Surrogate-model predictions for real and hypothetical materials (not simulated directly)

ML-r²SCAN gives the (10-12) surface of Ga2ScV3O12 [P63/m] a γ_surf of 0.73 J m⁻².
ML-r2SCAN+U and HSE06 predicts that CuHgO2 [P3121] has an electronic dielectric constant of 5.49.
ML-r2SCAN+rVV10 with HSE06 band edges predicts that a vacancy on the Te sublattice in Zn₃Te₂S [Cc] (in the growth that favours it most) (remark: further charges may be stable) has a formation energy for EF in the middle of the band gap of 2.34 eV.
ML-r2SCAN+rVV10 predicts that P-62m Pd2Si(0001) on P-3m1 MgCl2(0001) (remark: this method failed a lab check) has a work of separation (WoS) of 0.31 J m⁻².